Neural-network predictions for known or invented materials.

Formula, Space group, System, Method, Remark, Result
cubic Si (111) covered by trigonal Ti6O (0001), -, -, ML-r2SCAN+rVV10 with HSE06 band edges, this method failed a lab check, electron barrier 0.4 eV
orthorhombic K4CoAuO5, #63, -, ML-r2SCAN+U, -, hole mass 14 m_e
cubic MgWAl2, #225, (110) surface plane, ML-r²SCAN, -, surface energy 1.3 J/m2
monoclinic MnVFe2Se8, #13, -, ML-r2SCAN+rVV10, -, formation energy -0.5 eV/atom
orthorhombic MnFe4, #69, (015) surface plane, ML-r²SCAN, -, surface energy 2.2 J/m2
55.1SiO2–22.5Ta2O5–22.5Al2O3 glass (mol%), -, -, an ML model of a learned potential, -, density 3.9 g/cm³
MnSiP5, P-1, -, ML-r²SCAN, -, static dielectric constant 23
"junction between β-Al0.5In0.25Ga1.25O3 and β-Ga1.5Al0.5O3, coherently strained to (010)-oriented β-AlGaO3", -, -, an ML model of a dielectric-dependent hybrid with spin–orbit coupling, this method failed a lab check, hole barrier from the first layer into the second 0.1 eV
PaSc, Pmmm, -, ML-r2SCAN+rVV10, -, formation energy 0.1 eV/atom
tetragonal Ni3C, #123, (100) surface plane, ML-r²SCAN, -, work function 4.8 eV
25.9La2O3–51.9SiO2–22.2Y2O3 glass (mol%), -, -, ML-r²SCAN, a learned potential made the glass, predicted gap with tail states 4.4 eV
orthorhombic Zr6Fe3Co2Rh, #35, -, ML-r²SCAN, -, bulk modulus 130 GPa